| Formula | Symmetry | Method | Valence-band hole effective mass [m₀] |
|---|---|---|---|
| ZnWSiN4 | R-3 | ML-DFT (r2SCAN) | 2.17 |